Properties predicted by machine learning (not first-principles results):

## Ba3Ca2I10 (R-3m)
ML-r2SCAN+rVV10 results
hole mass: 1.63 m_e

## Cmcm CaPtO3(010) on Fddd RuAl2(001)
ML-r2SCAN+rVV10 with HSE06 band edges results
valence offset (film less substrate): -2.26 eV

## cubic Sc4C3 (I-43d, No. 220), Mg substituting for Sc, at the allowed chemical potentials that minimize its formation energy
ML-r2SCAN with HSE06 band edges results
remark: further charges may be stable
formation energy with Fermi level in mid gap: 0.54 eV

## GaN channel with an a-Zr0.9Hf0.1O2 dielectric
ML-r2SCAN with hybrid band edges results
remark: a learned potential made the glass; this method failed a lab check
electron barrier: 1.33 eV

## orthorhombic Hf4GaSi3 (Pmm2, No. 25), interstitial Hf diffusion, path: the easiest
ML-r2SCAN on a learned potential's paths results
migration barrier: 0.82 eV

## orthorhombic CaAgCu (Pnma, No. 62)
ML-DFT-r2SCAN results
formation energy: -0.16 eV per atom

## orthorhombic Be5N2Te2 (Pbam, No. 55), (1 1 0) face
ML-r2SCAN+rVV10 results
surface energy: 0.58 J/m²

## tetragonal Rb4LuCo3O8 (I41/amd, No. 141)
ML-DFT-r2SCAN results
shear modulus: 29.2 GPa

## junction between GaSb and GaAs1−xSbx (x = 0.6875), strained to AlAs0.5Sb0.5 (001)
ML-HSE06 + SOC results
remark: this method failed a lab check
electron barrier from the first layer into the second: -0.32 eV

## monoclinic Ba16Ge7SnTe32 (Cm, No. 8)
ML-HSEsol results
predicted band gap: 1.17 eV

## trigonal VZnB (P-3, No. 147)
ML-DFT-r2SCAN results
predicted band gap: 0.00 eV

## rhombohedral YGaO3 (R-3c, No. 167)
ML-r2SCANh results
static dielectric constant: 32.1